formula & functional & remark & interface separation energy [J/m^2] \\
\hline
AgCoO2 (10-10) [P6_3/mmc]/InGaP2 (112) [P-4m2] [zincblende (110)] junction, lattice match 4 & ML-r²SCAN+rVV10 & this method failed a lab check & 0.96 \\
ZnCO3 (10-14) [R-3c]/Ba2TiSi2O8 (100) [P4bm] junction & ML-r²SCAN+rVV10 & this method failed a lab check & 0.98 \\
MnSe (100) [Fm-3m]/BaTiO3 (110) [P4mm] junction & ML-r²SCAN+rVV10 & this method failed a lab check & 1.02 \\
IrSi (011) [Pnma]/ZrN (100) [Fm-3m] junction & ML-r²SCAN+rVV10 & this method failed a lab check & 2.41 \\
HfH2 (101) [I4/mmm]/SrTiO3 (110) [Pm-3m] junction & ML-r²SCAN+rVV10 & this method failed a lab check & 1.67 \\
Fm-3m Al(110) on P6/mmm La10Si8O3(10-10) & ML-r²SCAN+rVV10 & this method failed a lab check & 1.85 \\
Sn (100) [I4_1/amd]/Te (110) [Pm-3m] junction, lattice match 3 & ML-r²SCAN+rVV10 & this method failed a lab check & 0.71 \\
Hf5Ge3 (10-10) [P6_3/mcm]/La2SiO5 (100) [P2_1/c] junction & ML-r²SCAN+rVV10 & this method failed a lab check & 1.73 \\
Cu2ZnSiS4 (010) [Pmn2_1]/FeSi (100) [P2_13] junction & ML-r²SCAN+rVV10 & this method failed a lab check & 1.48 \\
W2C (101) [Pbcn]/WC (10-10) [P-6m2] junction & ML-r²SCAN+rVV10 & this method failed a lab check & 4.99 \\
CaPtO3 (001) [Cmcm]/ScAl3N4 (010) [Cm] [wurtzite (11-20)] junction & ML-r²SCAN+rVV10 & this method failed a lab check & 1.91 \\
Pnma GeS(100) on Pmn21 Cu2CdSiSe4(010) & ML-r²SCAN+rVV10 & this method failed a lab check & 0.34 \\
ZrSi2 (010) [Cmcm]/Ge2As2Te5 (0001) [P-3m1] junction & ML-r²SCAN+rVV10 & this method failed a lab check & 1.48 \\
TiRu (110) [Pm-3m]/SrN6 (011) [Fddd] junction & ML-r²SCAN+rVV10 & this method failed a lab check & 2.13 \\
NbTe4 (100) [P4/mcc]/Si (110) [Fd-3m] junction & ML-r²SCAN+rVV10 & this method failed a lab check & 1.16 \\
Mo2C (101) [Pbcn]/AgBr (100) [Fm-3m] junction & ML-r²SCAN+rVV10 & this method failed a lab check & 1.94 \\
Ia-3 Y2O3(110) on P42/mnm GeO2(110) & ML-r²SCAN+rVV10 & this method failed a lab check & 1.38 \\
Fm-3m Ag(100) on P-3m1 SiTe2(0001) & ML-r²SCAN+rVV10 & this method failed a lab check & 1.11 \\
P21/m MoTe2(001) on C2/c BiVO4(110) & ML-r²SCAN+rVV10 & this method failed a lab check & 0.30 \\
BAsO4 (100) [I-4]/KH (100) [Fm-3m] junction & ML-r²SCAN+rVV10 & this method failed a lab check & 0.23 \\
MgO (100) [Fm-3m]/NiSi3P4 (100) [I-42m] junction & ML-r²SCAN+rVV10 & this method failed a lab check & 0.34 \\
NbP (001) [I4_1md]/Ta2Si (101) [I4/mcm] junction & ML-r²SCAN+rVV10 & this method failed a lab check & 4.54 \\
Zr (0001) [P6_3/mmc]/LaS (100) [Fm-3m] junction & ML-r²SCAN+rVV10 & this method failed a lab check & 1.83 \\
Ba2NF (0001) [R-3m]/PaIr3 (111) [Pm-3m] junction & ML-r²SCAN+rVV10 & this method failed a lab check & 1.50 \\